Estimated by a model fitted to DFT

Formula; Functional; Remark; Result
monoclinic CoGe(100) on chalcopyrite CaGeN2(110); surrogate r²SCAN+rVV10; this method failed a lab check: work of separation; work of separation per unit area 1.44 J/m2
P63/mmc Ho(0001) on Pnma IrSi(101); surrogate r²SCAN+rVV10; -; work of separation per unit area 3.71 J/m2
I4/m Ti4O5(100) on I4/m Nb4N5(100); surrogate r²SCAN+rVV10; -; work of separation per unit area 4.09 J/m2
tetragonal WSi2(101) on tetragonal ZrH2(101); surrogate r²SCAN+rVV10; -; work of separation per unit area 2.69 J/m2
hexagonal Ru(0001) on tetragonal CdGeAs2(110); surrogate r²SCAN+rVV10; this method failed a lab check: work of separation; work of separation per unit area 2.8 J/m2
cubic TaC(100) on rhombohedral Sb(0001); surrogate r²SCAN+rVV10; -; work of separation per unit area 0.75 J/m2
rhombohedral InSe(0001) on β-PbF2(111); surrogate r²SCAN+rVV10; -; work of separation per unit area 0.35 J/m2
Fd-3m Ti2C(110) on Fd-3m YNi2(110); surrogate r²SCAN+rVV10; -; work of separation per unit area 4.04 J/m2
P63/mmc La(0001) on Fm-3m LaH2(110); surrogate r²SCAN+rVV10; -; work of separation per unit area 1.52 J/m2
P21/c Co2Al9(001) on R-3m LiRhO2(10-14); surrogate r²SCAN+rVV10; this method failed a lab check: work of separation; work of separation per unit area 3.81 J/m2
α-MoGe2(101) on bcc W(110); surrogate r²SCAN+rVV10; -; work of separation per unit area 4.03 J/m2
tetragonal Ga2AsP(100) [zincblende (110)] on orthorhombic CaTiO3(010); surrogate r²SCAN+rVV10; -; work of separation per unit area 0.63 J/m2
TiAl(101)/N-terminated tungsten carbide-type TaN(0001) stack; surrogate r²SCAN+rVV10; this method has passed no lab check, and failed one on pairs that react; interface separation energy 5.62 J/m2
cubic TiIr3(110) on fcc Pt(111); surrogate r²SCAN+rVV10; -; work of separation per unit area 4.68 J/m2
hexagonal Nb4AlC3(0001) on tetragonal Zr3Te(100); surrogate r²SCAN+rVV10; -; work of separation per unit area 3.06 J/m2
P42/nmc ZrO2(001) on Pna21 MgSiN2(010); surrogate r²SCAN+rVV10; -; work of separation per unit area 3.11 J/m2